Machine-learning estimates, not calculations

ML-predicted r2SCAN+rVV10 gives TiSi2(001) [Cmcm]/orthorhombic SrHfO3(001) (remark: this method failed a lab check: work of separation) a work of interfacial separation of 1.7 J m-2. ML-predicted r2SCAN+rVV10 gives TaN(11-20) [P-6m2]/tetragonal TbPO4(110) (remark: this method failed a lab check: work of separation) a work of interfacial separation of 2.07 J m-2. ML-predicted r2SCAN+rVV10 predicts that the interface between Ce(111) and ZrO2(−111) (baddeleyite structure) (remark: this method failed a lab check: a work of adhesion's change between two substrates) has a work of separation (WoS) of 1.8 J m-2. ML-predicted r2SCAN+rVV10 gives P4/mmm CoPt(101) on P-3m1 MgBe2N2(0001) (remark: this method failed a lab check: work of separation) a work of interfacial separation of 1.25 J m-2. ML-predicted r2SCAN+rVV10 gives cubic Co(111)/cubic Xe(111) (remark: this method failed a lab check: work of separation) a work of interfacial separation of 0.33 J m-2. ML-predicted r2SCAN+rVV10 gives cubic PbSe(111)/cubic PbS(111) a work of interfacial separation of 1.06 J m-2. ML-predicted r2SCAN+rVV10 predicts that Fm-3m PtSn2(111) on I4/mmm La2BiO2(103) has a work of interfacial separation of 0.94 J m-2. ML-predicted r2SCAN+rVV10 gives cubic CoGa(110)/HfO2(110) [Pca2_1] (remark: this method failed a lab check: work of separation) a work of interfacial separation of 1.51 J m-2. ML-predicted r2SCAN+rVV10 gives monoclinic Ta2Se3(10-1)/tetragonal CuGaSe2(101) (remark: this method failed a lab check: work of separation) a work of interfacial separation of 0.34 J m-2. ML-predicted r2SCAN+rVV10 predicts that tetragonal PdS(001)/cubic PbSe(100) has a work of interfacial separation of 0.85 J m-2. ML-predicted r2SCAN+rVV10 gives cubic SiGe(110)/orthorhombic LaFeO3(100) a work of interfacial separation of 2.06 J m-2. ML-predicted r2SCAN+rVV10 gives P63/mmc NiSb(10-11) on R-3m Y2C(10-14) a work of interfacial separation of 2.82 J m-2. ML-predicted r2SCAN+rVV10 predicts that monoclinic ScAl3N4(010) [wurtzite (11-20)]/monoclinic Ta2O5(100) has a work of interfacial separation of 2.68 J m-2. ML-predicted r2SCAN+rVV10 gives cubic Ti3AlC(111)/hexagonal WC(11-20) a work of interfacial separation of 6.11 J m-2. ML-predicted r2SCAN+rVV10 gives cubic LaRu2(111)/hexagonal Mg(0001) a work of interfacial separation of 1.63 J m-2. ML-predicted r2SCAN+rVV10 gives Fd-3m YIr2(110) on Pnma LaGaO3(001) (remark: this method failed a lab check: work of separation) a work of interfacial separation of 2.53 J m-2.